Provenance: each value below was estimated by a machine-learned model emulating the named method, and none was calculated or measured. Some random noise has been added.

Next is interstitial gold at the interface that Si(110) forms with Be (remark: an idealized interface), where ML-predicted r2SCAN puts the best-site segregation energy (interface minus semiconductor interior) at about -1.7 eV.
If you need the segregation energy (final minus initial energy as the dopant leaves the semiconductor interior for the best interface site) for a substitutional indium atom at the interface that Si(111) forms with Mo8P5 (relaxed from COD 1527600) (remark: an idealized interface), ML-predicted r2SCAN gives -1.7 eV.
If you need the bulk-to-interface segregation energy for the iron interstitial at an interface site in the HfSi2/SiGe(001) stack (remark: an idealized interface), ML-predicted r2SCAN gives -3.07 eV.
According to ML-predicted r2SCAN, the segregation energy for the Hf3Si2 (U3Si2 type)/Si(111) heterointerface hosting a single iron interstitial (remark: an idealized interface) equals -2.6 eV.
Q: What is the ML-predicted r2SCAN segregation energy (minimum dopant energy over interface sites minus its energy within the semiconductor) for the C_i defect at the buried interface of BaGe6-covered Si(110) (remark: an idealized interface)? A: -1.1 eV.
The dopant segregation energy (positive if the dopant prefers the semiconductor interior to every interface site) obtained with ML-predicted r2SCAN for palladium at an interstitial site at the buried interface of a-HfSiO4-covered Si(001) (remark: an idealized interface; a learned potential made the glass) is -0.14 eV.
Entry for an interstitial palladium atom at an interface site in the Pt3Si/Ge(001) stack (remark: an idealized interface): ML-predicted r2SCAN bulk-to-interface segregation energy = about -2.1 eV.
For Re on Si(111) with a single oxygen interstitial at the interface (remark: an idealized interface), the energy of segregation (dopant at the optimal interface site minus dopant in the semiconductor) expected from ML-predicted r2SCAN is -0.02 eV.
According to ML-predicted r2SCAN, the segregation energy (minimum dopant energy over interface sites minus its energy within the semiconductor) for an interface between In (body-centred tetragonal) and SiGe(001) containing the selenium-on-Si substitution (remark: an idealized interface) equals about -1.35 eV.
ML-predicted r2SCAN | interstitial zirconium at the interface of Si(001) with an overlayer of a-SnO2 (remark: an idealized interface; a learned potential made the glass) | minimum segregation energy (interface minus semiconductor interior, at the most favourable site) | -4.38 eV
For a single palladium interstitial at the interface of Zr5Ge3 (Mn5Si3 type) on Si(111) (remark: an idealized interface), the interface segregation energy (lowest-energy interface site minus semiconductor bulk site) expected from ML-predicted r2SCAN is -1.91 eV.
